Machine-learning estimates, not calculations

Q: What does surrogate HSE06 give for S substituting for N adjacent to Sn on the Al sublattice in wurtzite AlN?
A: The energy released by the reaction S_N(+1) + Sn_Al(-1) → S_N–Sn_Al(0) is 1.12 eV.